| compound | space group | case | functional | remark | result |
|---|---|---|---|---|---|
| Ni₆GaSb | P4/mmm, no. 123 | - | ML-r2SCAN | - | plasma frequency 2.12 eV |
| Gd2GeBr2 | P-3m1 | - | ML-r2SCAN and r2SCAN+rVV10 | - | static dielectric constant 23.7 |
| Fm-3m NdSb(100) on F-43m SiGe(110) | - | - | ML-r2SCAN+rVV10 with HSE06 band edges | this method failed a lab check; 4f levels left out | electron barrier 0.73 eV |
| Ca₂Pd₄P₃Ga | P4̄m2, no. 115 | - | ML-r2SCAN | - | plasma frequency 4.47 eV |
| InP/Al0.125Ga0.875As0.5Sb0.5 on ZnS0.25Te0.75(110) | - | - | ML-HSE06+SOC | this method failed a lab check | hole barrier from the first layer into the second -0.77 eV |
| CdPbNiTeO₆ | P2₁, no. 4 | - | ML-r2SCAN+rVV10 | - | estimated band gap 2.21 eV |
| KBaCl₃ | Pm3̄m, no. 221 | - | ML-HSE06 | - | electronic permittivity 2.45 |
| monolayer MoSe2 on ZrSiTe | - | - | ML-r2SCAN+rVV10 with HSE06 band edges | this method failed a lab check | electron barrier 1.16 eV |
| MgCuIn | Pnma | (001) surface | ML-r2SCAN | - | work function 3.89 eV |
| Sc6Cu2Sn11Pd16 | P3m1 | - | ML-r2SCAN | - | plasma frequency 3.74 eV |
| amorphous In46Hf24Ga17Zn13 oxide | - | - | ML-r2SCAN+rVV10 | a learned potential made the glass | Young's modulus 114 GPa |
| strontium lutetium oxide | Fd3̄m, no. 227 | - | ML-r2SCAN | - | hole mass 2.08 m_e |